Within ML-DFT-r2SCAN, NbZnGa$_2$ [P4/mmm, No. 123] is found to have a G of 60 GPa.

The (001) surface of NbV9CuW7 [P4/nmm] was studied in an ML model of the study of adsorption in HSE06+D4 (starting from r2SCAN's structures), where its N adsorption energy (HSE06+D4) equals -3.13 eV.

Sc vacancy hopping in ScNi$_4$Ag [F$\bar{4}$3m, No. 216] (path: the easiest) was studied in ML-r2SCAN on a learned potential's paths, where its activation energy for migration equals 1.83 eV.

MnGeO4 [Pmn21] was studied in ML-r2SCAN+U, where its average linear thermal expansion coefficient at 300 K equals 5.2 ppm/K.

Rb$_2$LiSbF$_6$ [Fm$\bar{3}$m, No. 225] was studied in ML-DFT-PBEsol, where its E$_f$ equals -2.65 eV atom⁻¹.

Within ML-DFT-r2SCAN, the H impurity in Au at T = 500 K is found to have a Gibbs energy of GB segregation of -0.14 eV.

Within an ML model of a dielectric-dependent hybrid with spin–orbit coupling, the β-(Al$_{0.75}$Ga$_{0.25}$)$_2$O$_3$/β-Al$_{1.25}$In$_{0.25}$Ga$_{0.5}$O$_3$ heterojunction, strained to β-Ga$_2$O$_3$ (010) (remark: this method failed a lab check) is found to have a barrier height for electrons going from β-Al$_{1.5}$Ga$_{0.5}$O$_3$ to β-Al$_{1.25}$In$_{0.25}$Ga$_{0.5}$O$_3$ of -0.72 eV.

Within ML-r2SCAN+rVV10, the fcc Al (111)/tetragonal HfSiS (001) interface (remark: this method failed a lab check) is found to have a separation work of 0.57 J/m2.

Within ML-DFT-r2SCAN, LaPd$_2$Ge$_3$ [I4/mmm, No. 139] is found to have an E$_f$ of -0.72 eV atom⁻¹.

Within ML-r2SCAN+rVV10, Au24H22Br6N4O2Pt [P-1] is found to have an estimated E$_g$ of 0.51 eV.

Within ML-DFT-r2SCAN, Ti$_6$NiPd [Pm$\bar{3}$, No. 200] is found to have a bulk elastic modulus of 139 GPa.

Sc migration by the vacancy mechanism in ScHf3Ir12 [P4/mmm] (path: the easiest) was studied in ML-r2SCAN on a learned potential's paths, where its activation energy for migration equals 2.71 eV.

Within ML-r2SCAN+rVV10, La$_2$Y$_5$Np$_2$Sc$_5$O$_{24}$ [P2$_1$2$_1$2$_1$, No. 19] is found to have an estimated E$_g$ of 1.48 eV.

ZnAlB [P3m1, No. 156] was studied in ML-DFT-r2SCAN, where its G equals 55 GPa.

Within ML-DFT-r2SCAN, Bi$_2$ZrTiO$_7$ [P4$_1$, No. 76] is found to have a bulk elastic modulus of 89 GPa.

Within ML-HSE06 with spin–orbit coupling, the Si/SiGe (Ge fraction 0.59375) heterojunction, strained to GaAs (001) (remark: this method failed a lab check) is found to have a barrier height for electrons going from Si to Si$_{0.40625}$Ge$_{0.59375}$ of 0.52 eV.

the β-AlGaO$_3$/β-(In$_{0.25}$Ga$_{0.75}$)$_2$O$_3$ heterojunction, strained to β-Al$_{0.25}$In$_{0.25}$Ga$_{1.5}$O$_3$ (010) was studied in an ML model of a dielectric-dependent hybrid with spin–orbit coupling (remark: this method failed a lab check), where its barrier height for holes going from β-AlGaO$_3$ to β-In$_{0.5}$Ga$_{1.5}$O$_3$ equals -0.03 eV.

germanium-silicon-selenium glass (37 at.% Ge, 45 at.% Si and 18 at.% Se) was studied in an ML model of a learned potential, where its density equals 4.10 g/cm^3.

antimony-selenium-sulfur glass (25 at.% Sb, 71 at.% Se and 4 at.% S) was studied in ML-r2SCAN+rVV10 (remark: a learned potential made the glass), where its ΔE$_f$ equals -0.06 eV atom⁻¹.

Within ML-DFT-HSE06, the Th$_2$H$_2$SeS$_2$ (10$\bar{1}$7) surface [R$\bar{3}$m, No. 166] (from the bulk band edges) is found to have an E$_{vac}$ − E$_{VBM}$ of 6.23 eV.

the MgAg$_4$Bi (331) surface [F$\bar{4}$3m, No. 216] was studied in ML-RPBE, where its nitrogen adsorption energy calculated with the RPBE functional equals 1.41 eV.

amorphous Zr58Si30Hf12 oxide was studied in ML-r2SCAN with HSE06's shift (remark: a learned potential made the glass; this method failed a lab check), where its estimated optical gap E$_{opt}$ from Tauc extrapolation equals 5.37 eV.

Within ML-DFT-r2SCAN, Nb$_4$Co$_5$As$_5$ [I$\bar{4}$, No. 82] is found to have a conduction-band effective mass of 1.63 m₀.

C on N's site in Ag3NSeO3 [R3c] was studied in ML-DFT-HSE06 (remark: further charges may be stable), where its donor level (+1/0) above E$_v$ equals 0.40 eV.

Within ML-r2SCAN+rVV10, Os (0001) on B-terminated HfB$_2$ (0001) (remark: this method failed a lab check) is found to have an ideal work of separation (W$_{sep}$) of 5.27 J/m2.

Within ML-DFT-r2SCAN, Sc$_5$Ru$_3$ [I4/mcm, No. 140] is found to have an estimated E$_g$ of 0.00 eV.

the CrB-type TaB (010)/orthorhombic P (010) interface was studied in ML-r2SCAN+rVV10 (remark: this method failed a lab check), where its separation work equals 3.42 J/m2.

InGaP$_2$ (110) with a LaPd$_3$ overlayer was studied in ML-r2SCAN with HSE06 band edges (remark: this method failed a lab check), where its Schottky barrier height for electrons equals 0.88 eV.

Within ML-r2SCAN+rVV10, bilayer Mg2AsTe2 (remark: this method failed a lab check) is found to have an interfacial work of separation of 0.284 J/m2.

Within ML-DFT-r2SCAN, AuMgIrGa [F$\bar{4}$3m, No. 216] is found to have a bulk elastic modulus of 157 GPa.

Within ML-r2SCAN+U, with HSE06's ε∞, Ti$_8$O$_{13}$ [R$\bar{3}$, No. 148] is found to have a static ε$_r$ of 29.6.

Within ML-r2SCAN+U, with PBEsol+U's ε∞, Zn$_2$MnGeO$_6$ [R3, No. 146] is found to have a static ε$_r$ of 18.9.